Surrogate-model predictions

ML-estimated r²SCAN+rVV10 run on cubic Ir(111)/rhombohedral B13C2(01-15) finished: work of separation (WoS) = 4.53 J/m^2
ML-estimated r²SCAN+rVV10 run on film of TiAl(101) on rock salt-type TaC(110) (remark: this method has passed no lab check, and failed one on pairs that react) finished: interfacial cleavage energy = 4.37 J/m^2
ML-estimated r²SCAN+rVV10 run on cubic RuS2(100)/cubic K2Te(110) finished: work of separation (WoS) = 0.58 J/m^2
ML-estimated r²SCAN+rVV10 run on hexagonal ZrB2(0001)/cubic Si(100) (remark: this method failed a lab check: work of separation) finished: work of separation (WoS) = 3.91 J/m^2
ML-estimated r²SCAN+rVV10 run on orthorhombic Rh2S3(100)/orthorhombic SrH2(001) finished: work of separation (WoS) = 1.19 J/m^2
ML-estimated r²SCAN+rVV10 run on Fm-3m Cu(110) on P3121 GeO2(10-10) (remark: this method failed a lab check: work of separation) finished: work of separation (WoS) = 2.14 J/m^2
ML-estimated r²SCAN+rVV10 run on Pm-3m ErMg(111) on Fm-3m Na2Te(111) (remark: this method failed a lab check: work of separation) finished: work of separation (WoS) = 0.89 J/m^2
ML-estimated r²SCAN+rVV10 run on cubic PtAl(100)/cubic KF(100) (remark: this method failed a lab check: work of separation) finished: work of separation (WoS) = 0.56 J/m^2